Estimates, from a fitted model

compound | ML-estimated enthalpy of formation [eV/atom]
KAg is 0.06
Cu1.2Zn0.8TiGa is -0.33
Tl6MoO12 is -1.0
ordered Cs0.25Li0.75H is -0.38
Zr3Zn2O8 is -3.2
AlFeB is -0.33
K3ScBr6 is -2.0
Ca9Si3N2 is -0.72